Surrogate-model predictions

At the estimated r²SCAN+rVV10 level, BaPdS2(110) on top of tetragonal GeO2(110) shows a work of separation of 0.88 J/m². According to estimated r²SCAN+rVV10, a film of Hf(0001) on orthorhombic perovskite-structured LaScO3(010) (remark: this method failed a lab check: a work of adhesion's change between two substrates) has a work of separation of 2.11 J/m². At the estimated r²SCAN+rVV10 level, I4/mcm Ta2B(001) on Fm-3m YSe(100) shows a work of separation of 2.11 J/m². According to estimated r²SCAN+rVV10, AgI(110) on top of BAs(100) has a work of separation of 0.37 J/m². According to estimated r²SCAN+rVV10, Cmcm ScGe2(021) on I4/mmm BaO2(001) (remark: this method failed a lab check: work of separation) has a work of separation of 1.03 J/m². At the estimated r²SCAN+rVV10 level, a film of Ag(111) on orthorhombic perovskite-structured YAlO3(001) (remark: this method failed a lab check: a work of adhesion's change between two substrates) shows a work of separation of 0.85 J/m². At the estimated r²SCAN+rVV10 level, HfS3(001) on top of BaAl2O4(0001) shows a work of separation of 0.39 J/m². According to estimated r²SCAN+rVV10, Fddd TiSi2(010) on P4/mmm Ca3BN3(110) (remark: this method failed a lab check: work of separation) has a work of separation of 1.75 J/m². According to estimated r²SCAN+rVV10, LaH2(111) on top of Ru4Si3(001) has a work of separation of 2.45 J/m². According to estimated r²SCAN+rVV10, Ta(110) on SrMoO4(112) (scheelite structure) (remark: this method failed a lab check: a work of adhesion's change between two substrates) has a work of separation of 1.9 J/m². According to estimated r²SCAN+rVV10, WC(11-20) on top of Ni3B(010) has a work of separation of 4.94 J/m². At the estimated r²SCAN+rVV10 level, TiN(100) on top of Ir4Si5(001) shows a work of separation of 2.23 J/m². At the estimated r²SCAN+rVV10 level, β-Co(111) on top of YPt3(100) shows a work of separation of 3.95 J/m². According to estimated r²SCAN+rVV10, CaSO4(100) on top of CuBSe2(101) has a work of separation of 0.39 J/m². According to estimated r²SCAN+rVV10, Im-3m Cs(100) on P63mc CdS(10-10) (remark: this method failed a lab check: work of separation) has a work of separation of 0.61 J/m². At the estimated r²SCAN+rVV10 level, NaCl(110) on top of CaTiO3(100) shows a work of separation of 0.86 J/m². According to estimated r²SCAN+rVV10, a film of Sc(0001) on Mo-ended A15-structured Mo3Si(001) (remark: this method has passed no lab check, and failed one on pairs that react) has a work of separation of 3.56 J/m². According to estimated r²SCAN+rVV10, a film of Ni(001) on monoclinic tungsten trioxide-structured WO3(010) (remark: this method failed a lab check: a work of adhesion's change between two substrates) has a work of separation of 1.11 J/m². According to estimated r²SCAN+rVV10, Hf(0001) on top of RbHoSe2(10-14) (remark: this method failed a lab check: work of separation) has a work of separation of 1.37 J/m². At the estimated r²SCAN+rVV10 level, Cs2GeF6(111) on top of SrMnO3(111) shows a work of separation of 0.45 J/m². According to estimated r²SCAN+rVV10, ZnSe(110) on top of K2PtCl6(110) has a work of separation of 0.18 J/m². At the estimated r²SCAN+rVV10 level, ScS(100) on top of ZrGe2(001) shows a work of separation of 1.61 J/m². At the estimated r²SCAN+rVV10 level, GdSb(100) on top of NbRu(101) shows a work of separation of 2.84 J/m². At the estimated r²SCAN+rVV10 level, Pnma Ir3Si4(100) on P4/nmm ZrSiSe(001) shows a work of separation of 0.86 J/m².